Surrogate-model predictions

ML-predicted r2SCAN+rVV10 run on GeO2(10-11) [P3_121]/NiF2(100) [P4_2/mnm] interface finished: work per unit area to separate the interface into two free surfaces = 1.18 J/m^2
ML-predicted r2SCAN+rVV10 run on RuAl(100) [Pm-3m]/LaAsTe(101) [Pnma] interface (remark: this method failed a lab check: work of separation) finished: work per unit area to separate the interface into two free surfaces = 3.06 J/m^2
ML-predicted r2SCAN+rVV10 run on Fd-3m LaPt2(111) on R-3c RhF3(01-12) (remark: this method failed a lab check: work of separation) finished: work per unit area to separate the interface into two free surfaces = 4.44 J/m^2
ML-predicted r2SCAN+rVV10 run on Zn(10-10) [P6_3/mmc]/Ru(0001) [P6_3/mmc] interface finished: work per unit area to separate the interface into two free surfaces = 4.05 J/m^2
ML-predicted r2SCAN+rVV10 run on Pt3Ge2(001) [Pnma]/YH2(111) [Fm-3m] interface finished: work per unit area to separate the interface into two free surfaces = 1.81 J/m^2
ML-predicted r2SCAN+rVV10 run on TmMg(100) [Pm-3m]/TiGa3(001) [I4/mmm] interface finished: work per unit area to separate the interface into two free surfaces = 3.18 J/m^2
ML-predicted r2SCAN+rVV10 run on Cr5B3(112) [I4/mcm]/Ta2Si(101) [I4/mcm] interface finished: work per unit area to separate the interface into two free surfaces = 5.02 J/m^2
ML-predicted r2SCAN+rVV10 run on ZrNi3(10-10) [P6_3/mmc]/BaCO3(100) [Pnma] interface (remark: this method failed a lab check: work of separation) finished: work per unit area to separate the interface into two free surfaces = 0.99 J/m^2
ML-predicted r2SCAN+rVV10 run on Ta(110) on SnO2(101) (rutile structure) (remark: this method failed a lab check: a work of adhesion's change between two substrates) finished: reversible work per unit area to separate the interface into two free surfaces = 5.03 J/m^2
ML-predicted r2SCAN+rVV10 run on ZnAl2O4(110) [Fd-3m]/InGaSb2(100) [P-4m2] [zincblende (110)] interface finished: work per unit area to separate the interface into two free surfaces = 0.58 J/m^2
ML-predicted r2SCAN+rVV10 run on P42/mnm TaO2(100) on C2/c SrAl4O7(110) (remark: this method failed a lab check: work of separation) finished: work per unit area to separate the interface into two free surfaces = 2.25 J/m^2
ML-predicted r2SCAN+rVV10 run on Ce2N2Se(01-11) [P-3m1]/As2Te3(001) [C2/m] interface finished: work per unit area to separate the interface into two free surfaces = 0.66 J/m^2
ML-predicted r2SCAN+rVV10 run on Ti3SiC2(0001) [P6_3/mmc]/Rb2S(111) [Fm-3m] interface (remark: this method failed a lab check: work of separation) finished: work per unit area to separate the interface into two free surfaces = 0.68 J/m^2
ML-predicted r2SCAN+rVV10 run on P63/mmc Pm(0001) on Im-3m Nb(100) finished: work per unit area to separate the interface into two free surfaces = 2.95 J/m^2
ML-predicted r2SCAN+rVV10 run on ZnIn2Se4(001) [I-4]/AlGaAs2(001) [P-4m2] [zincblende (100)] interface finished: work per unit area to separate the interface into two free surfaces = 1.67 J/m^2
ML-predicted r2SCAN+rVV10 run on Ru(0001) [P6_3/mmc]/Mo2B(211) [I4/mcm] interface finished: work per unit area to separate the interface into two free surfaces = 5.45 J/m^2
ML-predicted r2SCAN+rVV10 run on NbB2(0001) [P6/mmm]/CdTe(111)B [F-43m] interface (remark: this method failed a lab check: work of separation) finished: work per unit area to separate the interface into two free surfaces = 2.67 J/m^2
ML-predicted r2SCAN+rVV10 run on YRh2(100) [Fd-3m]/HfGe2(001) [Cmcm] interface finished: work per unit area to separate the interface into two free surfaces = 3.33 J/m^2
ML-predicted r2SCAN+rVV10 run on Fm-3m ThSe(100) on Pm-3m ThRh3(110) finished: work per unit area to separate the interface into two free surfaces = 3.45 J/m^2
ML-predicted r2SCAN+rVV10 run on Pd(111) on TaN-ended TaN(10−11) (tungsten carbide structure) (remark: this method has passed no lab check, and failed one on pairs that react) finished: reversible work per unit area to separate the interface into two free surfaces = 3.65 J/m^2
ML-predicted r2SCAN+rVV10 run on P63/mmc La(0001) on R-3c AlF3(0001) (remark: this method failed a lab check: work of separation) finished: work per unit area to separate the interface into two free surfaces = 1.68 J/m^2
ML-predicted r2SCAN+rVV10 run on CdF2(111) [Fm-3m]/OsAl2(001) [I4/mmm] interface finished: work per unit area to separate the interface into two free surfaces = 1.94 J/m^2
ML-predicted r2SCAN+rVV10 run on P42/mnm MgH2(101) on R-3c Ga2O3(10-11) finished: work per unit area to separate the interface into two free surfaces = 2.19 J/m^2
ML-predicted r2SCAN+rVV10 run on Au(110) [Fm-3m]/NdSe(100) [Fm-3m] interface finished: work per unit area to separate the interface into two free surfaces = 1.98 J/m^2
ML-predicted r2SCAN+rVV10 run on NbN(10-10) [P-6m2]/MoS2(0001) [R3m] interface (remark: this method failed a lab check: work of separation) finished: work per unit area to separate the interface into two free surfaces = 0.48 J/m^2
ML-predicted r2SCAN+rVV10 run on CuI(110) [F-43m]/AgLaOS(001) [P4/nmm] interface finished: work per unit area to separate the interface into two free surfaces = 0.72 J/m^2
ML-predicted r2SCAN+rVV10 run on P4/mmm NbRu(110) on Pm-3m TbMg(100) finished: work per unit area to separate the interface into two free surfaces = 3.26 J/m^2
ML-predicted r2SCAN+rVV10 run on CdCN2(01-12) [R-3m]/Sb2AsS2(20-1) [C2/m] interface finished: work per unit area to separate the interface into two free surfaces = 0.44 J/m^2
ML-predicted r2SCAN+rVV10 run on Cmcm ZrSi2(010) on Ibam Ti6Ge5(010) finished: work per unit area to separate the interface into two free surfaces = 3.24 J/m^2
ML-predicted r2SCAN+rVV10 run on film of Re(0001) on BeO(11−20) (remark: this method failed a lab check: a work of adhesion's change between two substrates) finished: reversible work per unit area to separate the interface into two free surfaces = 1.12 J/m^2
ML-predicted r2SCAN+rVV10 run on Ti5Al2C3(0001) [R-3m]/LaCd(110) [Pm-3m] interface finished: work per unit area to separate the interface into two free surfaces = 2.63 J/m^2
ML-predicted r2SCAN+rVV10 run on film of Sr(111) on Mo-terminated Mo3Si(110) (remark: this method has passed no lab check, and failed one on pairs that react) finished: reversible work per unit area to separate the interface into two free surfaces = 2.26 J/m^2